trigonal Sr2LaO3 (P-3m1, no. 164) | ML-DFT (r2SCAN) | ρ_calc: 5.86 g/cm^3